These calculated values have been blurred a little, so none is exact

Crystal & Symmetry & Case & Functional & Remark & Result \\
\hline
monoclinic hafnium(IV) oxide & P21/c & v_Hf–v_O pair & approximate hybrid DFT (HSE06) & the host may rearrange around v_Hf–v_O(+1); the host may rearrange around v_Hf(-1) & E_bind (> 0 is attractive) for v_Hf^-1 + v_O^+2 ⇌ (v_Hf-v_O)^+1 1.67 eV \\
4H-SiC & P63mc & Al on Si's site next to P on C's site & approximate hybrid DFT (HSE06) & - & E_bind (> 0 is attractive) for Al_Si^-1 + P_C^+1 ⇌ (Al_Si-P_C)^0 0.66 eV \\
α-gallium mononitride & - & Sn_Ga–v_N pair & approximate hybrid DFT (HSE06) & - & E_bind (> 0 is attractive) for Sn_Ga^+1 + v_N^+1 ⇌ (Sn_Ga-v_N)^+2 0.36 eV \\